Properties predicted by machine learning for possibly hypothetical materials (not simulated directly):

ML-r2SCAN+rVV10 run on orthorhombic Ta5B6(111)/cubic SrN2O6(110) stack (remark: this method failed a lab check) finished: work of separation = 1.91 J/m²
ML-r2SCAN+rVV10 run on orthorhombic FeAl3Si2(001)/cubic InSb(111)A stack (remark: this method failed a lab check) finished: work of separation = 1.66 J/m²
ML-r2SCAN+rVV10 run on cubic Mg3NF3(100)/tetragonal Ga2AsP(100) [zincblende (110)] stack (remark: this method failed a lab check) finished: work of separation = 0.58 J/m²
ML-r2SCAN+rVV10 run on NiAs-type RhTe(10-10)/fluorite-type NiSi2(110) stack (remark: this method failed a lab check) finished: work of separation = 1.48 J/m²